Formula; Symmetry; Case; Method; Defect formation enthalpy ΔH_f [eV]
Sc2Se4Sr; Pnma; neutral selenium monovacancy, Se-rich; ML-DFT-r2SCAN; 4.06
Te5V6; P3112; neutral tellurium monovacancy, Te-rich; ML-DFT-r2SCAN; 3.19
MgCu2-type W2Zr; -; neutral tungsten monovacancy, W-rich; ML-DFT-r2SCAN; 4.09
CdO6; C2/c; neutral oxygen monovacancy, O-rich; ML-DFT-r2SCAN; 0.29
AsCa33N33Si7; Pnnm; neutral nitrogen monovacancy, N-rich; ML-DFT-r2SCAN; 1.31
LaRuAsO; P4/nmm; neutral O vacancy, O-rich; ML-DFT-r2SCAN; 6.01
AgLaMg4Ni3Pd2; R3m; neutral magnesium monovacancy, Mg-rich; ML-DFT-r2SCAN; 1.57
CCo6Re6; Pmmm; neutral carbon monovacancy, C-rich; ML-DFT-r2SCAN; 0.90
KO8PSb2; C2/c; neutral antimony monovacancy, Sb-rich; ML-DFT-r2SCAN; 10.39
BaIr2O6; P21/m; neutral oxygen monovacancy, O-rich; ML-DFT-r2SCAN; 2.08
O12Pb2Sc4Zr; P-1; neutral oxygen monovacancy, O-rich; ML-DFT-r2SCAN; 1.98
C11H12O2S2; P21; neutral oxygen monovacancy, O-rich; ML-DFT-r2SCAN; 2.38
LiLuO8W2; P2/c; neutral oxygen monovacancy, O-rich; ML-DFT-r2SCAN; 5.25
O9RbSn3Ta; P-6c2; neutral rubidium monovacancy, Rb-rich; ML-DFT-r2SCAN; 5.61
O5Sc6; C2/m; neutral oxygen monovacancy, O-rich; ML-r2SCAN+U; 6.24
AcBa2NbO6; C2/m; neutral niobium monovacancy, Nb-rich; ML-DFT-r2SCAN; 15.76
AgPd2; Fd-3m; neutral palladium monovacancy, Pd-rich; ML-DFT-r2SCAN; 1.02
CaMg3Rh; P21/m; neutral rhodium monovacancy, Rh-rich; ML-DFT-r2SCAN; 1.53
Ba2Na10Se4Te3; P-3m1; neutral selenium monovacancy, Se-rich; ML-r2SCAN+rVV10; 4.92
C2Se2Th2Ti; I4/mmm; neutral selenium monovacancy, Se-rich; ML-DFT-r2SCAN; 3.54
K2O7Pb2Si2; P-3; neutral oxygen monovacancy, O-rich; ML-DFT-r2SCAN; 5.08
O5PdRuY; Pnnm; neutral oxygen monovacancy, O-rich; ML-DFT-r2SCAN; 2.59
AsB4P3; P-43m; neutral arsenic monovacancy, As-rich; ML-DFT-r2SCAN; 5.17
BiMnSbO6; P42nm; neutral O vacancy, O-rich; ML-r2SCAN+U; 2.06
Ge3O12Sc4; P-1; neutral oxygen monovacancy, O-rich; ML-DFT-r2SCAN; 4.25
BaGa7Pt4Ti7; Fdd2; neutral titanium monovacancy, Ti-rich; ML-DFT-r2SCAN; 1.83
Hf2N3Ti; P63/mmc; neutral nitrogen monovacancy, N-rich; ML-DFT-r2SCAN; 3.41
Ba3Mg; P63/mcm; neutral barium monovacancy, Ba-rich; ML-r2SCAN+rVV10; 0.92
Na3LiW6Se8; P-1; neutral Se vacancy, Se-rich; ML-DFT-r2SCAN; 3.32
Pt2Rh; Pnma; neutral rhodium monovacancy, Rh-rich; ML-DFT-r2SCAN; 0.89
CoTi4S8; C2/m; neutral S vacancy, S-rich; ML-DFT-r2SCAN; 2.59
Ge2La6S14V; P3; neutral lanthanum monovacancy, La-rich; ML-DFT-r2SCAN; 6.99